Rough figures, taken from calculations and perturbed at random.

For L10 MnPt(001) on top of tetragonal BiOCl(001) (remark: this method failed a lab check: a barrier's change between two metals on one substrate), approximate r²SCAN+rVV10 with HSE06 band edges gives the p-SBH as about 3.99 eV.
Entry for Pd solute in Au at 750 K: approximate r²SCAN grain boundary segregation free energy = about -0.15 eV.
For In incorporated on Ge or Si sites at the boundary between the Ge layer and the underlying Si(110) (1.59 x 10^14 cm^-2), the energy of segregation from the germanium interior to the interface at the approximate HSE06 level of theory is about 0.09 eV.
In the case of Fe migration by the interstitial mechanism in Al2O3 (R-3c, corundum, charge +2) (remark: At the highest saddle the closed shell isn't the lowest electronic state; If the spin changes on the way, to 4 unpaired electrons, the barrier in r2SCAN could be as low as 3.06 eV; If the spin changes on the way, to 4 unpaired electrons, the barrier in HSE06 could be as low as 2.54 eV; If the spin changes on the way, to 2 unpaired electrons, the barrier in r2SCAN in the smaller cell could be as low as 3.61 eV), the upper limit on E_mig for 3D diffusion from approximate r²SCAN is 4.91 eV.
Approximate r²SCAN puts the upper limit on E_mig for 3D diffusion for N migration by the interstitial mechanism in HfZrO4 (Pc, ordered ferroelectric, charge -3) at about 1.81 eV.
For the Ti–Be complex (TiAl–BeAl) in aluminum nitride (AlN), the association energy (energy cost of separating the pair) for neutral pair from neutral constituents expected from approximate HSE06 is 3.00 eV.
Note on single-layer MoTe₂/Pd(111): energy per unit area to separate the interface into unrelaxed slabs with approximate r²SCAN+rVV10 is 1.66 J/m².
Density functional theory with approximate HSE06 puts the metastable (1+/0) charge transition level below the CBM for the Si–C complex (SiZr–CO) in monoclinic zirconia (P2₁/c, no. 14) at 1.7 eV.
The energy barrier for three-dimensional migration that approximate r²SCAN assigns to N diffusing interstitially in gallium phosphide (GaP) (q=0, unpaired electrons: 1) is 1.69 eV.
Density functional theory with approximate r²SCAN puts the upper limit on E_mig for 3D diffusion for K diffusing interstitially in zircon-type ZrSiO₄ (q=+1) at 2.6 eV.
The approximate r²SCAN data give the E(d = 4.57 Å) − E(nearest pair) for q = +3 (lowest found) for the vacancy–Nb complex (VO–NbZr) in m-zirconia as 0.0 eV.
Note that the approximate dielectric-dependent hybrid + spin-orbit coupling conduction band lineup (β-Ga₂O₃ measured from β-AlIn₀.₅Ga₀.₅O₃) for β-AlIn0.5Ga0.5O3/β-Ga2O3 on β-Ga2O3(−201) is -0.4 eV.
Within approximate HSE06, the association energy (energy cost of separating the pair) for neutral pair from neutral constituents for the vacancy–Mg complex (VO–MgZn) in zinc oxide (ZnO) comes to -0.37 eV.
Applied to Au diffusing interstitially in zircon-type hafnium silicate (q=-1), approximate r²SCAN gives the upper limit on E_mig for 3D diffusion as about 1.16 eV.
